Estimates, from a fitted model

For each compound: ML-estimated bulk modulus [GPa]; ML-estimated total thermal conductivity [W/(m K)]
ZrRh2 | 205 12.5
S2Sb | 29.3 2.02
Zn0.33Cu0.77Ga1.8Ge0.1O4 | 175 4.20
In0.7Mg0.3 | 42.6 62
GaH3 | 8.8 6.0
Gd2(CO3)3 | 82 3.01
Na3CuAsCO7 | 48.1 1.95
LuOF | 147 5.7
ZrSnO4 | 199 11.7
Pd(MnSb)6 | 53 6.3
NaPt5 | 189 31.7
Cs6Rb3Mn2W3Cl25 | 15.6 0.72
Ba3VO (space group Imma, #74) | 29.5 0.83
Ba2SrCN3 | 47.5 1.41
KCl0.99Br0.01 | 18.0 5.4
Be4Pb2O7(OH)2 | 105 4.83
CrAuClO4 (space group C2/m, #12) | 23.9 2.54
Ca(ClO3)2 (space group P2_1, #4) | 23.4 2.08
CrPbSe0.04S3.96 | 38.8 1.49
Cu5Ni4Mo3O18 (space group C2, #5) | 105 2.51
CoPSe3 | 34.4 5.2
LuNb2 | 111 15.1
RbFe3F10 | 40.8 2.60
B3W7 | 360 33.9